Machine-learning estimates, not calculations

## cuprite (Cu$_{2}$O), chlorine incorporated on the oxygen sublattice complexed with zirconium incorporated on the copper sublattice
surrogate hybrid DFT (HSE06) results
remark: shallow levels aren't counted
charge-state transition level (2+/0) referenced to the VBM: 0.59 eV

## SiC (P63mc), I migration by the vacancy mechanism, 4H, on C's site, paired with a vacancy of C, charge +3
estimated DFT (r2SCAN) results
migration barrier: 5.73 eV

## ZB GaAs, carbon incorporated on the arsenic sublattice complexed with the fluorine interstitial
surrogate hybrid DFT (HSE06) results
pairing energy (positive means attraction) for neutral pair from neutral constituents: 1.14 eV

## HfZrO$_{4}$ (Pc), indium incorporated on the zirconium sublattice complexed with lutetium incorporated on the zirconium sublattice, compositionally ordered alloy
surrogate hybrid DFT (HSE06) results
remark: shallow levels aren't counted
charge-state transition level (1+/0) referenced to the VBM: 0.51 eV

## monoclinic HfO2 (P21/c), interstitial H next to interstitial Li
estimated hybrid DFT (HSE06) results
pairing energy (positive means attraction) for H$_{\mathrm{i}}$ (q = -1) + Li$_{\mathrm{i}}$ (q = +1) ⇌ (H$_{\mathrm{i}}$–Li$_{\mathrm{i}}$) (q = 0): 0.6 eV

## InGaZnO4 (P2/m), Hf on Ga's site next to Hf on Ga's site, an ordered alloy
estimated hybrid DFT (HSE06) results
pairing energy (positive means attraction) for neutral pair from neutral constituents: -0.07 eV

## wurtzite GaN (P63mc), C on Ga's site next to interstitial Ga
ML-hybrid DFT (HSE06) results
pairing energy (positive means attraction) for C$_{\mathrm{Ga}}$ (q = +1) + Ga$_{\mathrm{i}}$ (q = +1) + 2 e⁻ ⇌ (C$_{\mathrm{Ga}}$–Ga$_{\mathrm{i}}$) (q = 0): 4.29 eV

## zinc-blende SiGe, fluorine incorporated on the silicon sublattice complexed with antimony incorporated on the silicon sublattice, compositionally ordered alloy
ML-estimated hybrid DFT (HSE06) results
pairing energy (positive means attraction) for F$_{\mathrm{Si}}$ (q = -1) + Sb$_{\mathrm{Si}}$ (q = +1) + e⁻ ⇌ (F$_{\mathrm{Si}}$–Sb$_{\mathrm{Si}}$) (q = -1): 0.94 eV

## 2H-WS2 (P63/mmc), Ga on W's site next to a vacancy of S
estimated hybrid DFT (HSE06) results
pairing energy (positive means attraction) for Ga$_{\mathrm{W}}$ (q = 0) + V$_{\mathrm{S}}$ (q = 0) ⇌ (Ga$_{\mathrm{W}}$–V$_{\mathrm{S}}$) (q = 0): 1.06 eV

## zinc-blende BN (F$\bar{4}$3m), diffusion of interstitial beryllium, charge state +2
surrogate hybrid DFT (HSE06) results
migration barrier: 1.84 eV

## CuAu-I ordered InGaAs$_{2}$ (P$\bar{4}$m2), boron incorporated on the indium sublattice complexed with rhenium incorporated on the gallium sublattice, compositionally ordered alloy
ML-estimated hybrid DFT (HSE06) results
remark: shallow levels aren't counted
charge-state transition level (2+/1+) referenced to the VBM: 0.15 eV

## hafnon (HfSiO$_{4}$), potassium incorporated on the hafnium sublattice complexed with magnesium incorporated on the hafnium sublattice
surrogate hybrid DFT (HSE06) results
remark: shallow levels aren't counted
charge-state transition level (4-/5-) under the CBM: 4.22 eV

## theta-Al$_{2}$O$_{3}$, antisite aluminum on the oxygen sublattice complexed with the cobalt interstitial
ML-predicted hybrid DFT (HSE06) results
pairing energy (positive means attraction) for Al$_{\mathrm{O}}$ (q = +3) + Co$_{\mathrm{i}}$ (q = +1) ⇌ (Al$_{\mathrm{O}}$–Co$_{\mathrm{i}}$) (q = +4): -0.47 eV

## monoclinic Ga$_{2}$O$_{3}$, calcium incorporated on the gallium sublattice complexed with the beryllium interstitial
ML-estimated hybrid DFT (HSE06) results
remark: shallow levels aren't counted
charge-state transition level (2+/1+) referenced to the VBM: 0.18 eV

## β-Si3N4 (P63/m), Br on N's site next to C on Si's site
ML-predicted hybrid DFT (HSE06) results
pairing energy (positive means attraction) for Br$_{\mathrm{N}}$ (q = 0) + C$_{\mathrm{Si}}$ (q = -2) ⇌ (Br$_{\mathrm{N}}$–C$_{\mathrm{Si}}$) (q = -2): 3.31 eV

## cubic Sc$_{2}$O$_{3}$ (Ia$\bar{3}$), arsenic incorporated on the oxygen sublattice complexed with the potassium interstitial
ML-estimated hybrid DFT (HSE06) results
pairing energy (positive means attraction) for As$_{\mathrm{O}}$ (q = +1) + K$_{\mathrm{i}}$ (q = +1) ⇌ (As$_{\mathrm{O}}$–K$_{\mathrm{i}}$) (q = +2): 0.11 eV